F-43m TiCoSb(110) deposited on P63/mmc MoSe2(0001) by ML-r2SCAN+rVV10 with HSE06 band edges → valence band offset of the film with respect to the substrate 0.25 eV
Pm-3m KMgF3(100) deposited on C2/m Ga2O3(100) by ML-r2SCAN+rVV10 with HSE06 band edges → valence band offset of the film with respect to the substrate -2.22 eV
Fm-3m SrCl2(111) on P42/mnm MgF2(110) by ML-r2SCAN+rVV10 with HSE06 band edges → valence band offset of the film with respect to the substrate 3.01 eV
R-3 MgPSe3(0001) deposited on F-43m GaAs(110) by ML-r2SCAN+rVV10 with HSE06 band edges → valence band offset of the film with respect to the substrate -1.54 eV
Fm-3m NaH(100) on Fm-3m Ar(100) by ML-r2SCAN+rVV10 with HSE06 band edges → valence band offset of the film with respect to the substrate 5.98 eV
F-43m GaN(110) on P63mc TiO(11-20) by ML-r2SCAN+rVV10 with HSE06 band edges → valence band offset of the film with respect to the substrate -1.73 eV
Pmc21 ScAlN2(110) [wurtzite (10-10)] deposited on R-3 CaTiO3(0001) by ML-r2SCAN+rVV10 with HSE06 band edges → valence band offset of the film with respect to the substrate 2.63 eV
P63/mmc MoS2(0001) on P-3m1 Ba5Ta4O15(0001) by ML-r2SCAN+rVV10 with HSE06 band edges → valence band offset of the film with respect to the substrate 0.46 eV
Pm-3m CsPbCl3(110) deposited on Fd-3m C(110), lattice match 3 by ML-r2SCAN+rVV10 with HSE06 band edges → valence band offset of the film with respect to the substrate 1.39 eV
I41/amd TbPO4(100) on P3121 Te(10-10) by ML-r2SCAN+rVV10 with HSE06 band edges (remark: 4f levels left out) → valence band offset of the film with respect to the substrate -3.71 eV
Fm-3m SrF2(111) on P63/mmc MoSe2(0001) by ML-r2SCAN+rVV10 with HSE06 band edges → valence band offset of the film with respect to the substrate -4.12 eV
I41/amd ScVO4(101) on P-3m1 La2O3(0001) by ML-r2SCAN+rVV10 with HSE06 band edges → valence band offset of the film with respect to the substrate -1.09 eV
P42/nmc ZrO2(101) on F-43m InP(111)A, fit 2 by ML-r2SCAN+rVV10 with HSE06 band edges → valence band offset of the film with respect to the substrate -3.41 eV
Fm-3m ThO2(111) deposited on I4/mmm KAgO(101) by ML-r2SCAN+rVV10 with HSE06 band edges → valence band offset of the film with respect to the substrate -1.42 eV
Imma Ca3GeO(001) deposited on P-4m2 CdZnTe2(100) [zincblende (110)] by ML-r2SCAN+rVV10 with HSE06 band edges → valence band offset of the film with respect to the substrate 1.38 eV
R3m GeTe(11-20) deposited on R-3c Al2O3(01-12) by ML-r2SCAN+rVV10 with HSE06 band edges → valence band offset of the film with respect to the substrate 4.13 eV
Fm-3m NaCl(110) on I-42d CuAlSe2(110), fit 2 by ML-r2SCAN+rVV10 with HSE06 band edges → valence band offset of the film with respect to the substrate -3.69 eV
I4/mmm Ba2ZnN2(101) deposited on Pm-3m SrZrO3(110) by ML-r2SCAN+rVV10 with HSE06 band edges → valence band offset of the film with respect to the substrate 2.94 eV
Pmc21 AlGaN2(100) [wurtzite (11-20)] deposited on Fm-3m Rb2PtCl6(111) by ML-r2SCAN+rVV10 with HSE06 band edges → valence band offset of the film with respect to the substrate 1.31 eV
F-43m AlAs(100) deposited on Pna21 CdP2(010), lattice match 2 by ML-r2SCAN+rVV10 with HSE06 band edges → valence band offset of the film with respect to the substrate -0.16 eV
Fm-3m KBr(100) deposited on I4/mmm BaO2(001) by ML-r2SCAN+rVV10 with HSE06 band edges → valence band offset of the film with respect to the substrate -1.01 eV
P-3m1 Pr2O3(0001) deposited on Ibam SiSe2(010) by ML-r2SCAN+rVV10 with HSE06 band edges (remark: 4f levels left out) → valence band offset of the film with respect to the substrate -0.02 eV
P63/mmc LiO(0001) on 4H SiC(10-10) by ML-r2SCAN+rVV10 with HSE06 band edges → valence band offset of the film with respect to the substrate -0.11 eV
Pnma NdScO3(001) deposited on P63/mmc MoS2(0001) by ML-r2SCAN+rVV10 with HSE06 band edges (remark: 4f levels left out) → valence band offset of the film with respect to the substrate -0.93 eV
Fdd2 Sr3P4(100) deposited on Fm-3m K2Se(110) by ML-r2SCAN+rVV10 with HSE06 band edges → valence band offset of the film with respect to the substrate 1.34 eV
F-43m GaAs(100) deposited on Imma Zn2SnO4(100) [spinel (110)] by ML-r2SCAN+rVV10 with HSE06 band edges → valence band offset of the film with respect to the substrate 2.34 eV
I-4m2 KGa3(110) deposited on R-3m CdCl2(0001) by ML-r2SCAN+rVV10 with HSE06 band edges → valence band offset of the film with respect to the substrate 4.76 eV
P63/m Si3N4(0001) on Pnma GeS(100) by ML-r2SCAN+rVV10 with HSE06 band edges → valence band offset of the film with respect to the substrate -0.75 eV
R-3 ZnGeO3(0001) deposited on I41/amd HfSiO4(101) by ML-r2SCAN+rVV10 with HSE06 band edges → valence band offset of the film with respect to the substrate -0.28 eV
Fm-3m ScN(100) deposited on Fm-3m MgO(100) by ML-r2SCAN+rVV10 with HSE06 band edges → valence band offset of the film with respect to the substrate 2.60 eV
I4/mmm Pr2O2Te(101) deposited on Pm-3m BaSnO3(100) by ML-r2SCAN+rVV10 with HSE06 band edges (remark: 4f levels left out) → valence band offset of the film with respect to the substrate 2.42 eV
Pnma Sn2S3(001) deposited on Cmc21 Ge2ON2(100) by ML-r2SCAN+rVV10 with HSE06 band edges → valence band offset of the film with respect to the substrate 2.40 eV